Crystal, Theory, Contact potential V_c [eV]
tetragonal TiAlN2(001) [rock salt (100)]/cubic LuPd(100) interface, ML-r2SCAN+rVV10, -2.6
hexagonal WC(10-11)/413 MAX phase AlTi4N3(0001) interface, ML-r2SCAN+rVV10, -0.7
Im-3m Li(111) on R-3m SrSn2As2(0001), ML-r2SCAN+rVV10, -1.0
orthorhombic Co2Si(001)/AlB2-type YSi2(10-11) interface, ML-r2SCAN+rVV10, 0.7
orthorhombic Mo2C(010)/B20 PdGa(100) interface, ML-r2SCAN+rVV10, -0.2
"C49 ZrSi2(021)/delafossite PtCoO2(0001) interface, coincidence cell 3", ML-r2SCAN+rVV10, -0.4
fcc Co(100)/tetragonal Ta2B(001) interface, ML-r2SCAN+rVV10, -0.6
tetragonal Zr9S2(110)/fcc Al(110) interface, ML-r2SCAN+rVV10, -0.8
cubic ZrN(100)/cubic YH2(111) interface, ML-r2SCAN+rVV10, -0.7
Fm-3m TiC(100) on Fd-3m YIr2(110), ML-r2SCAN+rVV10, 0.1
cubic TiC(100)/hexagonal Pr(0001) interface, ML-r2SCAN+rVV10, 1.2
rock-salt PaN(100)/hexagonal AuSn(0001) interface, ML-r2SCAN+rVV10, -2.0